Surrogate-model predictions

Compound; Theory; Remark; W_sep [J/m^2]
cubic rubidium oxide (111) deposited on rhombohedral Ge4As2Te7(0001); ML-r2SCAN+rVV10; -; 0.32
P-6m2 TaN(10-10) on I4/mmm NbGa3(001); ML-r2SCAN+rVV10; -; 2.37
osmium dioxide (101) with a strontium(111) overlayer; ML-r2SCAN+rVV10; this method has passed no lab check, and failed one on pairs that react; 2.64
hexagonal ruthenium(0001) deposited on cubic LaZn(110); ML-r2SCAN+rVV10; -; 3.45
bcc tungsten(110) deposited on cubic lithium antimonide (111); ML-r2SCAN+rVV10; this method failed a lab check: work of separation; 1.66
A15 Nb3Te(100) deposited on fcc rhodium(100); ML-r2SCAN+rVV10; -; 4.99
D03 triiron silicide (110) deposited on monoclinic tantalum trisulfide (10-2); ML-r2SCAN+rVV10; -; 1.53
fcc nickel(100) deposited on rhombohedral PdCoO2(0001); ML-r2SCAN+rVV10; -; 5.15
rhombohedral bismuth telluride (0001) deposited on hexagonal beryllium oxide (10-10); ML-r2SCAN+rVV10; -; 0.27
sodium tantalate (001) with an iridium(111) overlayer; ML-r2SCAN+rVV10; this method failed a lab check: a work of adhesion's change between two substrates; 1.03
hexagonal rhenium(0001) deposited on orthorhombic V2MoO8(010); ML-r2SCAN+rVV10; this method failed a lab check: work of separation; 2.53
cubic magnesium ditelluride (100) deposited on trigonal cadmium metaarsenate (10-12); ML-r2SCAN+rVV10; -; 1.01
tungsten disilicide (001) with a titanium(0001) overlayer; ML-r2SCAN+rVV10; this method has passed no lab check, and failed one on pairs that react; 4.65
tetragonal zirconia(001) deposited on tetragonal lanthanum copper oxyselenide (101); ML-r2SCAN+rVV10; -; 0.66
R-3c LaAlO3(10-14) on Pnnm PtO2(100); ML-r2SCAN+rVV10; -; 3.03
tetragonal dicobalt boride (110) deposited on hexagonal niobium disilicide (0001); ML-r2SCAN+rVV10; -; 4.69